Estimated by a model fitted to DFT

Calculations on Ta on Hf's site next to interstitial C in monoclinic HfO2 [P21/c] with ML-estimated hybrid DFT (HSE06) (remark: shallow levels aren't counted) yield a (+1/-1) charge transition level above the VBM of 3.22 eV.